amorphous La2O3 on Ga2AsSb was studied in ML-r²SCAN with hybrid band edges (remark: a learned potential made the glass; this method failed a lab check), where its electron tunneling barrier equals 2.45 eV.

SrSi(AsO4)2 (P-3, No. 147) was studied in ML-DFT-r2SCAN, where its me* equals 0.51 m_e.

Ir2Pd (P-3m1, No. 164) was studied in ML-DFT (LDA), where its shear modulus of elasticity equals 161 GPa.

Within ML-DFT-r2SCAN, a Ca3Zn2Si3(0 0 1) slab (Cmcm, No. 63) is found to have a surface energy of 0.88 J/m^2.

Within ML-r²SCAN+rVV10, Ag2CdSe2 (P21/c) is found to have an E_form of -0.31 eV atom⁻¹.

Within ML-r²SCAN+rVV10 with HSE06 band edges, a CuAl2(110)/Ca2PI(0001) stack (remark: this method failed a lab check) is found to have a Schottky barrier to the conduction band of 0.93 eV.

Within ML-r²SCAN+rVV10, a two-layer NiBr2 slab (remark: this method failed a lab check) is found to have a W_sep of 0.220 J/m^2.

a Ti3InN(111)/SrBiO3(011) stack was studied in ML-r²SCAN+rVV10 with HSE06 band edges (remark: this method failed a lab check), where its Schottky barrier to the conduction band equals 0.01 eV.

Within ML-r²SCAN+rVV10, AgMn2InS4 (I-42m, No. 121) (remark: without LO-TO splitting) is found to have a maximum zone-center phonon frequency (no LO-TO splitting) of 321 cm-1.

Within ML-r²SCAN with HSE06 band edges, the Hf3Ge2/diamond(111) contact (remark: this method failed a lab check) is found to have a Schottky barrier to the conduction band of 4.05 eV.

an InxGa1−xN (x = 0.3125)/GaN heterostructure, (0001) orientation, at the in-plane lattice constant of Al0.35Ga0.65N was studied in ML-HSE06 + SOC (remark: this method failed a lab check), where its electron barrier from In0.3125Ga0.6875N into GaN equals 0.86 eV.

Within ML-DFT-r2SCAN, K4NpF10 (I4/m, No. 87) is found to have a bulk modulus B0 of 33.9 GPa.